## Ca2PdZn (space group R3m), (0001) surface
ML-DFT-PBEsol results
work function: 2.78 eV

## film of Y₀.₇La₀.₃O₁.₀₉N₀.₂₇ on SiGe
ML-r2SCAN with hybrid band edges results
remark: a learned potential made the glass; this method failed a lab check
electron barrier: 1.43 eV

## Au₂Ti₄ZrO₁₀ (space group No. 15), at 300 K
ML-r2SCAN+U results
isotopically pure lattice thermal conductivity: 3.4 W/(m K)

## W₁₂Po₂Se₁₁S₁₁ (space group No. 143), (0001)-oriented surface
ML-r2SCAN+D4 results
surface energy: 0.14 J/m²